Estimates, from a fitted model

# ML-estimated specific electrical resistance [μΩ cm]
NdNiPO, 409
CeAl₉Si₄, 37.1
GdPtAl₃, 46.7
Yb₄Mn₃B₅, 124
La₂Ru₂₅P₁₂, 133
orthorhombic LaP₄Ir₂ (Fddd), 253
Na₃Sn, 102
LuHfNbTaC₄, 58